Learned estimates of DFT results for real and hypothetical materials (not simulated directly):

Calculations on β-Ga2O3(001) covered by Ti2Pd with ML-r2SCAN with HSE06 band edges (remark: this method failed a lab check) yield a Schottky barrier height for electrons of -0.11 eV.
Calculations on α-Ga2O3(0001) covered by Zr2Ga with ML-r2SCAN with HSE06 band edges (remark: this method failed a lab check) yield a Schottky barrier height for electrons of 0.02 eV.
Calculations on Si(111) covered by CoZn13, with interfacial H with ML-r2SCAN with HSE06 band edges (remark: this method failed a lab check) yield a Schottky barrier height for electrons of 0.57 eV.
With ML-r2SCAN with HSE06 band edges, we obtain for YB12 on AlGaSb2(001) (remark: this method failed a lab check) a Schottky barrier height for electrons of 0.46 eV.
With ML-r2SCAN with HSE06 band edges, we obtain for HfSn on diamond(001) (remark: this method failed a lab check) a Schottky barrier height for electrons of 3.87 eV.
With ML-r2SCAN with HSE06 band edges, we obtain for c-BN(110) covered by Nb3Pb (remark: this method failed a lab check) a Schottky barrier height for electrons of 3.03 eV.
With ML-r2SCAN with HSE06 band edges, we obtain for Si(100) covered by Ti2N, with interfacial S (remark: this method failed a lab check) a Schottky barrier height for electrons of 0.40 eV.
Calculations on In2AsP(110) covered by TiGa3 with ML-r2SCAN with HSE06 band edges (remark: this method failed a lab check) yield a Schottky barrier height for electrons of -0.09 eV.
With ML-r2SCAN with HSE06 band edges, we obtain for C49-TiSi2 on AlN(000-1) (remark: this method failed a lab check) a Schottky barrier height for electrons of 2.27 eV.
With ML-r2SCAN with HSE06 band edges, we obtain for Si(111) covered by Ta3Au (remark: this method failed a lab check) a Schottky barrier height for electrons of 0.39 eV.
With ML-r2SCAN with HSE06 band edges, we obtain for AlGaN2(0001) covered by MgPd (remark: this method failed a lab check) a Schottky barrier height for electrons of 1.89 eV.
Calculations on VRh3 on InGaAs2(110) with ML-r2SCAN with HSE06 band edges (remark: this method failed a lab check) yield a Schottky barrier height for electrons of -0.04 eV.
Calculations on Ge(100) covered by VPd2 with ML-r2SCAN with HSE06 band edges (remark: this method failed a lab check) yield a Schottky barrier height for electrons of 0.63 eV.
Calculations on Ga2AsP(001) covered by ScAl3 with ML-r2SCAN with HSE06 band edges (remark: this method failed a lab check) yield a Schottky barrier height for electrons of 0.81 eV.
With ML-r2SCAN with HSE06 band edges, we obtain for GaN(000-1) covered by TaB2 (remark: this method failed a lab check) a Schottky barrier height for electrons of 0.92 eV.
With ML-r2SCAN with HSE06 band edges, we obtain for ZnO(000-1) covered by Hf2Au (remark: this method failed a lab check) a Schottky barrier height for electrons of -0.11 eV.
Calculations on Ge(100) covered by ScNi2Ga with ML-r2SCAN with HSE06 band edges (remark: this method failed a lab check) yield a Schottky barrier height for electrons of 0.29 eV.
With ML-r2SCAN with HSE06 band edges, we obtain for CdS(10-10) covered by LuB2 (remark: this method failed a lab check) a Schottky barrier height for electrons of 0.08 eV.
With ML-r2SCAN with HSE06 band edges, we obtain for 4H-SiC(0001) covered by PtSn4 (remark: this method failed a lab check) a Schottky barrier height for electrons of 1.47 eV.
Calculations on O-terminated diamond(110) covered by BaSi6 with ML-r2SCAN with HSE06 band edges (remark: this method failed a lab check) yield a Schottky barrier height for electrons of 2.53 eV.
Calculations on ZnO(10-10) covered by Zr2Ni with ML-r2SCAN with HSE06 band edges (remark: this method failed a lab check) yield a Schottky barrier height for electrons of -0.25 eV.
Calculations on PdZn on Ge(001) with ML-r2SCAN with HSE06 band edges (remark: this method failed a lab check) yield a Schottky barrier height for electrons of 0.58 eV.
With ML-r2SCAN with HSE06 band edges, we obtain for ZnO(10-10) covered by Hf2Pd (remark: this method failed a lab check) a Schottky barrier height for electrons of -0.27 eV.
Calculations on MgAu on ZnO(0001) with ML-r2SCAN with HSE06 band edges (remark: this method failed a lab check) yield a Schottky barrier height for electrons of -0.36 eV.